Learned estimates of DFT results (not simulated directly)

Q: What does ML-r²SCAN+rVV10 with HSE06 band edges give for CuZn (110) in contact with TiO₂ (110) (brookite structure)?
A: The electron barrier is 0.39 eV.

Task: estimate the ML-HSE06+SOC result for the junction between AlAs₁₋ₓSbₓ (x = 0.8125) and AlSb, coherently strained to (110)-oriented GaSb (remark: this method failed a lab check).
Answer: electron barrier from the first layer into the second 0.02 eV

Q: What does ML-r²SCAN with HSE06 band edges give for Li on Zn's site in Cu2ZnGeS4 in I-42m (remark: further charges may be stable)?
A: The transition level above valence band (0/-1) is 0.07 eV.

Q: What does ML-r²SCAN+U give for Ni(SO4)2 in C2/m?
A: The mean electron effective mass is 5.3 m_e.

Q: What does ML-DFT (r2SCAN) give for AlCoLu in Amm2?
A: The predicted band gap is 0.00 eV.

Q: What does ML-DFT (r2SCAN) give for LuNb/amorphous HfO₂ (remark: a learned potential made the glass; this method failed a lab check)?
A: The effective work function is 3.32 eV.

Task: estimate the ML-hybrid DFT (HSE06) result for Ga₂Li₃O₆Tl in Pmc2₁.
Answer: predicted band gap 2.81 eV

Task: estimate the ML-r²SCAN+rVV10 result for Hf₂Se₆Th in P3₁.
Answer: predicted band gap 1.44 eV

Q: What does ML-r²SCAN+rVV10 give for a Ca₃Se₄Sn(0 2 1) slab in Pmmm?
A: The surface energy is 0.52 J/m2.

Q: What does ML-r²SCAN with hybrid band edges give for amorphous Ta₀.₆Ba₀.₄O₁.₉ on 4H-SiC (remark: a learned potential made the glass; this method failed a lab check)?
A: The electron barrier is 0.43 eV.

Q: What does ML-HSE06+SOC give for the junction between In₀.₁₂₅Ga₀.₈₇₅As₀.₈₇₅P₀.₁₂₅ and GaAs₁₋ₓPₓ (x = 0.5625), coherently strained to (110)-oriented In₀.₀₆₂₅Ga₀.₉₃₇₅As (remark: this method failed a lab check)?
A: The electron barrier from the first layer into the second is 0.22 eV.

Task: estimate the ML-r²SCAN with HSE06 band edges result for a sulfur vacancy (V_S) in AgBaGeLiS₂Se₂ in R3m (in the growth that favours it most) (remark: further charges may be stable).
Answer: formation energy with Fermi level in mid gap 1.31 eV

Q: What does ML-DFT (r2SCAN) give for a monoclinic double perovskite HoO₆SbSr₂(1 0 2̄) slab (remark: 4f levels left out)?
A: The ionization energy is 4.69 eV.

Task: estimate the ML-hybrid DFT (HSE06) result for tungsten-site thorium (Th_W) in tungsten ditelluride in P6₃/mmc (remark: further charges may be stable).
Answer: transition level above valence band (+1/0) 0.20 eV

Q: What does ML-DFT (r2SCAN) give for a GeNi₄(0 1 0) slab in Cmmm?
A: The surface energy is 2.01 J/m2.

Q: What does ML-DFT (r2SCAN) give for crystalline Ir3Au on amorphous HfSiO4 (remark: a learned potential made the glass; this method failed a lab check)?
A: The effective work function is 5.44 eV.

Q: What does ML-r²SCAN+rVV10 give for Sb (0001) in contact with NbN (110) (rock salt type) (remark: this method failed a lab check)?
A: The work of separation is 1.40 J/m².

Task: estimate the ML-r²SCAN+rVV10 result for BiCdNaSr in F4̄3m.
Answer: bulk modulus 30.9 GPa

Task: estimate the ML-hybrid DFT (HSE06) result for cadmium-site copper (Cu_Cd) in CdClS₂Sb in Pnma (remark: further charges may be stable).
Answer: transition level above valence band (0/-1) 0.62 eV

Q: What does ML-r²SCAN with HSE06's shift give for a-SiO₂-Al₂O₃-SrO (molar ratio 80.7:13.6:5.7) (remark: a learned potential made the glass; this method failed a lab check)?
A: The predicted Tauc gap is 6.81 eV.

Task: estimate the ML-DFT (r2SCAN) result for SiO₂/HfO₂ (amorphous, oxide dipole layer with Sn/Ca = 75/25) (remark: a learned potential made the glass; this method failed a lab check; the HfO2 is largely crystalline).
Answer: threshold shift -0.253 V

Task: estimate the ML-hybrid DFT (HSE06) result for sulfur-site bromine (Br_S) in RbS₂Y in R3̄m (remark: further charges may be stable).
Answer: transition level above valence band (+1/0) 3.23 eV

Task: estimate the ML-DFT (r2SCAN) result for an Au₂K₃Si₄(2 0 1̄) slab in C2/m.
Answer: surface energy 0.47 J/m2

Task: estimate the ML-r²SCAN+rVV10 with HSE06 band edges result for Ta (110) (Im3̄m) deposited on Li₃Sb (100) (Fm3̄m), fit 3 (remark: this method failed a lab check).
Answer: electron barrier 0.25 eV

Q: What does ML-DFT (r2SCAN) give for AuCu₃/AlP (110)?
A: The interface energy is 1.02 J/m².

Task: estimate the ML-r²SCAN+rVV10 with HSE06 band edges result for WN (101̄0) (P6̄m2) deposited on MgF₂ (101) (P4₂/mnm) (remark: this method failed a lab check).
Answer: electron barrier 3.57 eV

Q: What does ML-r²SCAN with HSE06 band edges give for germanium-site antimony (Sb_Ge) in Al₆Ge₅ in R3̄c (remark: further charges may be stable)?
A: The transition level above valence band (+1/0) is 0.83 eV.

Task: estimate the ML model of a dielectric-dependent hybrid+SOC result for the junction between β-Al₀.₇₅In₀.₅Ga₀.₇₅O₃ and β-Al₁.₂₅In₀.₅Ga₀.₂₅O₃, coherently strained to (001)-oriented β-Al₁.₅In₀.₂₅Ga₀.₂₅O₃ (remark: this method failed a lab check).
Answer: hole barrier from the first layer into the second 0.21 eV

Q: What does ML-r²SCAN+U+rVV10 give for I₆TiTl₂Zr in C2/m?
A: The mean electron effective mass is 1.56 m_e.

Q: What does ML-DFT (r2SCAN) give for amorphous Fe83B12Zr5 (remark: a learned potential made the glass; the modulus is about 15% above a fully relaxed glass's)?
A: The Young's modulus is 149 GPa.

Task: estimate the ML-DFT (r2SCAN) result for As₄La₂Pd₃Rh in P4̄m2.
Answer: shear modulus 35.4 GPa

Q: What does ML-DFT (r2SCAN) give for La₃Pa₇Tl₄ in Immm?
A: The bulk modulus is 67 GPa.